These calculated values have been blurred a little, so none is exact

A Hf-site vacancy neighboring Zr incorporated on the Hf sublattice (V(Hf)–Zr(Hf)) in hafnia (HfO2) [Pca21, no. 29] was studied in approximate HSE06 (remark: Zr_Hf–v_Hf(-4) may not be converged; Zr_Hf–v_Hf can rearrange into a lower defect), where its Ec − ε(−2/−4) equals 4.34 eV.

Within approximate HSE06, N incorporated on the O sublattice neighboring N incorporated on the O sublattice (N(O)–N(O)) in beta-gallium(III) oxide [C2/m, no. 12] is found to have a binding energy Eb for neutral pair from neutral constituents (positive = bound) of 1.71 eV.

Within approximate r2SCAN, interstitial Pt (Pt(i)) diffusion in silicon carbide (SiC) [P63mc, no. 186] (4H, 2+ charge state) is found to have a (0 0 1) in-plane migration barrier of 1.73 eV.

Within approximate HSE06, C on Al's site next to Y on Al's site in α-Al2O3 [R-3c] is found to have an ε(+1/0) − Ev of 4.79 eV.

Within approximate HSE06, interstitial H (H(i)) diffusion in silicon dioxide (SiO2) [P3221, no. 154] (α-quartz, 1+ charge state) is found to have a migration energy barrier along the [0 0 1] direction of 0.37 eV.